Estimated by a model fitted to DFT

{"formula": "TaO2(100) covered by TaNi3(100)", "xc": "ML-predicted r2SCAN+rVV10", "ideal work of separation (W_sep) [J/m^2]": 2.59}
{"formula": "AgAlTe2(101) covered by hexagonal Co(10-10)", "xc": "ML-predicted r2SCAN+rVV10", "remark": "this method failed a lab check: work of separation", "ideal work of separation (W_sep) [J/m^2]": 1.7}